These calculated values have been blurred a little, so none is exact

4H-carborundum (space group P6₃mc), carbon vacancy next to substitutional scandium on the silicon site by approximate HSE => binding energy of the complex for Sc_{Si} (q = -1) + V_{C} (q = 0) → (Sc_{Si}-V_{C}) (q = -1) (energy released on pairing) 1.8 eV